ML-DFT (r2SCAN) gives amorphous germanium magnesium aluminum oxynitride (Ge0.58Mg0.35Al0.07O0.947N0.446) (remark: a learned potential made the glass) a predicted energy gap including band tails of 2.8 eV.
ML-r2SCAN+D3 gives amorphous Si33As9Sb11S47 (remark: a learned potential made the glass) a predicted band gap excluding tail states of 2.0 eV.
ML-DFT (r2SCAN) gives amorphous silicon aluminum yttrium oxynitride (Si0.65Al0.29Y0.06O0.97N0.57) (remark: a learned potential made the glass) a predicted energy gap including band tails of 3.5 eV.
ML-hybrid DFT (HSE06) gives amorphous silicon aluminum oxynitride (Si0.55Al0.45O1.021N0.503) (remark: a learned potential made the glass) a predicted energy gap including band tails of 4.5 eV.
ML-DFT (r2SCAN) gives amorphous Si0.41Al0.33Sr0.26O1.58 (remark: a learned potential made the glass) a predicted energy gap including band tails of 4.3 eV.
ML-hybrid DFT (HSE06) gives amorphous Te0.37Se0.33Sb0.21As0.09 (remark: a learned potential made the glass) a predicted band gap excluding tail states of 1.4 eV.
ML-hybrid DFT (HSE06) predicts that amorphous Si0.67Mg0.33O1.67 (remark: a learned potential made the glass) has a predicted energy gap including band tails of 5.5 eV.
ML-hybrid DFT (HSE06) predicts that amorphous Te0.59Ge0.24Se0.09Si0.08 (remark: a learned potential made the glass) has a predicted band gap excluding tail states of 1.4 eV.
ML-r2SCAN+D3 gives amorphous Te0.49As0.32Ge0.15Se0.04 (remark: a learned potential made the glass) a predicted band gap excluding tail states of 1.1 eV.
ML-hybrid DFT (HSE06) predicts that amorphous Te0.59Ga0.2Se0.12As0.09 (remark: a learned potential made the glass) has a predicted band gap excluding tail states of 1.4 eV.
ML-hybrid DFT (HSE06) predicts that amorphous Ga17Se83 (remark: a learned potential made the glass) has a predicted band gap excluding tail states of 1.8 eV.
ML-DFT (r2SCAN) gives amorphous titanium yttrium oxynitride (Ti0.56Y0.44O1.295N0.324) (remark: a learned potential made the glass) a predicted energy gap including band tails of 2.6 eV.